crystal; symmetry; case; functional; remark; result
C8H10SrN4O6S2; P-1; -; ML-r²SCAN+rVV10; -; hole effective mass mp* 11 m_0
Ra3Te4O11; P-1; -; ML-r2SCAN; without LO-TO splitting; highest-frequency Γ mode without LO–TO splitting 781 cm⁻¹
C8H11N5; P-1; -; ML-r²SCAN+rVV10; -; formation energy 0.0 eV atom⁻¹
titanium selenide (Ti9Se2); Cmc21; interchange of one Ti atom and one Se atom, charge: 0; ML-r2SCAN; -; ΔE for site exchange of a nearby atom pair 1.9 eV